According to ML-HSE06 hybrid DFT, Ca₆GaCr(BO₃)₆ [No. 148] has a reflectance below the gap of 0.074. According to ML-r2SCAN meta-GGA, YTiAlMoPt₂ [No. 216] has a reflectance below the gap of 0.448. According to ML-HSE06 hybrid DFT, ordered TbI₀.₅Br₀.₅O [No. 1] has a reflectance below the gap of 0.110. At the ML-HSE06 hybrid DFT level, FrNaCrH₄F₁₀ [No. 35] shows a reflectance below the gap of 0.0316. According to ML-HSE06 hybrid DFT, actinium carbide (Ac₄C₃) [No. 220] has a reflectance below the gap of 0.334. At the ML-HSE06 hybrid DFT level, CrSiBr₆ [No. 2] shows a reflectance below the gap of 0.100. At the ML-r2SCAN meta-GGA level, barium calcium uranium oxide (Ba₂CaUO₆) [No. 14] shows a reflectance below the gap of 0.112. At the ML-HSE06 hybrid DFT level, strontium magnesium tetrafluoride [No. 88] shows a reflectance below the gap of 0.0298. According to ML-HSE06 hybrid DFT, GeTi₂PbO₆ [No. 4] has a reflectance below the gap of 0.156. At the ML-HSE06 hybrid DFT level, actinium niobium oxide (AcNb₃O₉) [No. 154] shows a reflectance below the gap of 0.144. According to ML-HSE06 hybrid DFT, In₂(TlPO₃)₃ [No. 176] has a reflectance below the gap of 0.105. According to ML-HSE06 hybrid DFT, C8H6N6O5 [P-1] has a reflectance below the gap of 0.072. At the ML-r2SCAN meta-GGA level, Cu2InBS4 [I-4] shows a reflectance below the gap of 0.223. At the ML-HSE06 hybrid DFT level, ordered W₀.₅Mo₀.₅Se₀.₅S₁.₅ [No. 156] shows a reflectance below the gap of 0.291. At the ML-HSE06 hybrid DFT level, FeBiO₂F₂ [No. 1] shows a reflectance below the gap of 0.122. According to ML-r2SCAN meta-GGA, yttrium bismuth oxide (Y₃BiO₇) [No. 63] has a reflectance below the gap of 0.127. According to ML-HSE06 hybrid DFT, potassium nickel palladium oxide (K₃NiPd₃O₈) [No. 12] has a reflectance below the gap of 0.144. At the ML-HSE06 hybrid DFT level, barium nickel tungsten oxide (Ba₂NiW₃O₁₂) [No. 166] shows a reflectance below the gap of 0.123. According to ML-r2SCAN meta-GGA, erbium zinc sulfide (Er₂ZnS₄) [No. 227] has a reflectance below the gap of 0.172. According to ML-HSE06 hybrid DFT, C₅H₁₁RuNB₆ [No. 9] has a reflectance below the gap of 0.089. At the ML-r2SCAN and r2SCAN+rVV10 level, ordered Hf₀.₂₅Zr₀.₇₅HF₃ [No. 15] shows a reflectance below the gap of 0.070. According to ML-HSE06 hybrid DFT, ordered GaSSe₃ [No. 7] has a reflectance below the gap of 0.182. At the ML-r2SCAN and r2SCAN+rVV10 level, ordered BaTe₀.₂₅Se₀.₂₅S₀.₅ [No. 10] shows a reflectance below the gap of 0.140. At the ML-HSE06 hybrid DFT level, tricalcium diarsenide [No. 206] shows a reflectance below the gap of 0.171.